Machine-learning estimates, not calculations

{"formula": "Cmcm Ta3N5(110) on I41/amd SrCu2O2(100)", "xc": "ML-predicted r²SCAN+rVV10", "work of separation [J m-2]": 1.5}
{"formula": "LaMg₂(111) (Fd-3m) covered by Nb(110) (Im-3m)", "xc": "ML-predicted r²SCAN+rVV10", "work of separation [J m-2]": 2.6}
{"formula": "InP(111)B (F-43m) covered by PdAs₂(111) (Pa-3)", "xc": "ML-predicted r²SCAN+rVV10", "remark": "this method failed a lab check: work of separation", "work of separation [J m-2]": 1.8}
{"formula": "Gd₃BiO₃(100) (C2/m) covered by ZrOS(110) (P2₁3)", "xc": "ML-predicted r²SCAN+rVV10", "work of separation [J m-2]": 1.6}
{"formula": "LaPt₂(100) (Fd-3m) covered by ScRh₃(100) (Pm-3m)", "xc": "ML-predicted r²SCAN+rVV10", "work of separation [J m-2]": 3.8}
{"formula": "Fm-3m Pt(111) on P63/mmc GaS(0001)", "xc": "ML-predicted r²SCAN+rVV10", "remark": "this method failed a lab check: work of separation", "work of separation [J m-2]": 0.8}
{"formula": "PtGeSe(010) (Pca2₁) covered by YPt₃(100) (Pm-3m)", "xc": "ML-predicted r²SCAN+rVV10", "remark": "this method failed a lab check: work of separation", "work of separation [J m-2]": 2.3}
{"formula": "Nb₃Sn(111) (Pm-3n) covered by Pd(111) (Fm-3m)", "xc": "ML-predicted r²SCAN+rVV10", "work of separation [J m-2]": 4.5}